Surrogate-model predictions

Task: estimate the ML-predicted r²SCAN+rVV10 result for gallium (010) in contact with hafnium oxide (001) (baddeleyite structure) (remark: this method failed a lab check: a work of adhesion's change between two substrates).
Answer: work of separation 1.09 J/m²

Task: estimate the ML-predicted r²SCAN+rVV10 result for LiRhO<sub>2</sub> (10-14) on calcium zirconate (010).
Answer: work of separation 2.19 J/m²

Task: estimate the ML-predicted r²SCAN+rVV10 result for P4/mmm BaNb4O6(001) on P4/mmm TiAl(101).
Answer: work of separation 1.8 J/m²

Task: estimate the ML-predicted r²SCAN+rVV10 result for P-6m2 MoP(0001) on Cmcm KCuO2(110) (remark: this method failed a lab check: work of separation).
Answer: work of separation 3.63 J/m²

Task: estimate the ML-predicted r²SCAN+rVV10 result for hafnium carbide (100) on potassium telluride (110) (remark: this method failed a lab check: work of separation).
Answer: work of separation 0.45 J/m²

Task: estimate the ML-predicted r²SCAN+rVV10 result for I4/mcm AgAuF4(100) on Fm-3m RbF(100).
Answer: work of separation 0.5 J/m²

Q: What does ML-predicted r²SCAN+rVV10 give for gold (001) in contact with TiAl-ended Ti<sub>3</sub>AlC (001) (antiperovskite structure) (remark: this method has passed no lab check, and failed one on pairs that react)?
A: The work of separation is 3.18 J/m².

Q: What does ML-predicted r²SCAN+rVV10 give for scandium monotelluride (10-13) on ruthenium (10-10)?
A: The work of separation is 3.65 J/m².

Task: estimate the ML-predicted r²SCAN+rVV10 result for hexagonal lanthanum (0001) on calcium iodide (0001) (remark: this method failed a lab check: work of separation).
Answer: work of separation 0.28 J/m²

Q: What does ML-predicted r²SCAN+rVV10 give for ditungsten boride (101) on tetragonal hafnium oxide (001) (remark: this method failed a lab check: work of separation)?
A: The work of separation is 2.45 J/m².

Task: estimate the ML-predicted r²SCAN+rVV10 result for Ti<sub>2</sub>AlN (0001) on antimony (0001).
Answer: work of separation 2.13 J/m²

Task: estimate the ML-predicted r²SCAN+rVV10 result for Cu<sub>6</sub>Sn<sub>5</sub> (001) on zinc monoarsenide (100) (remark: this method failed a lab check: work of separation).
Answer: work of separation 1.17 J/m²

Q: What does ML-predicted r²SCAN+rVV10 give for barium stannate (110) on zinc rhodium oxide (100)?
A: The work of separation is 1.54 J/m².

Task: estimate the ML-predicted r²SCAN+rVV10 result for ditantalum nitride (11-2-1) on magnesium diboride (10-10).
Answer: work of separation 4.49 J/m²

Q: What does ML-predicted r²SCAN+rVV10 give for Pbcn W2C(010) on Cmcm InVO4(010) (remark: this method failed a lab check: work of separation)?
A: The work of separation is 2.62 J/m².

Q: What does ML-predicted r²SCAN+rVV10 give for thulium (10-11) on yttrium antimonide (100)?
A: The work of separation is 1.76 J/m².

Q: What does ML-predicted r²SCAN+rVV10 give for SrTl (100) on Co<sub>2</sub>MnSi (110)?
A: The work of separation is 2.11 J/m².

Task: estimate the ML-predicted r²SCAN+rVV10 result for CuZn (110) in contact with vanadium carbide (001) (rock salt structure) (remark: this method has passed no lab check, and failed one on pairs that react).
Answer: work of separation 2.13 J/m²

Task: estimate the ML-predicted r²SCAN+rVV10 result for tellurium dioxide (101) on ferric oxide (0001).
Answer: work of separation 1.21 J/m²

Q: What does ML-predicted r²SCAN+rVV10 give for LuPd (100) on CaMg<sub>2</sub>Sb<sub>2</sub> (0001) (remark: this method failed a lab check: work of separation)?
A: The work of separation is 1.47 J/m².

Q: What does ML-predicted r²SCAN+rVV10 give for silver (100) on tetragonal hafnium oxide (100) (remark: this method failed a lab check: work of separation)?
A: The work of separation is 0.88 J/m².

Task: estimate the ML-predicted r²SCAN+rVV10 result for Ag<sub>3</sub>Sn (001) on NdRhO<sub>3</sub> (011) (remark: this method failed a lab check: work of separation).
Answer: work of separation 1.83 J/m²

Task: estimate the ML-predicted r²SCAN+rVV10 result for P63/mmc Hf(0001) on Immm Nb3B4(001).
Answer: work of separation 4.32 J/m²

Q: What does ML-predicted r²SCAN+rVV10 give for ruthenium (0001) in contact with pentamolybdenum trisilicide (101) (W5Si3 structure) (remark: this method has passed no lab check, and failed one on pairs that react)?
A: The work of separation is 5.26 J/m².